Surrogate-model predictions

diamond cubic Si, In_Si-Zn_Si complex; ML-estimated HSE06 (remark: shallow levels aren't counted); +1/0 level, VBM-referenced: 0.01 eV
polar orthorhombic HfO2, La on Hf's site next to Nb on Hf's site; surrogate HSE06; fixed-charge binding energy (q = +2): 0.08 eV
4H-SiC, As on C's site next to C on Si's site; ML-predicted HSE06 (remark: shallow levels aren't counted); ε(+1/0) above the valence band maximum: 3 eV
w-AlN, complex of iron in place of one aluminum atom and a N_i interstitial; estimated HSE06; binding energy (positive if they attract) (Fe_Al(-1) + N_i(-1) → Fe_Al–N_i(-2)): 0.29 eV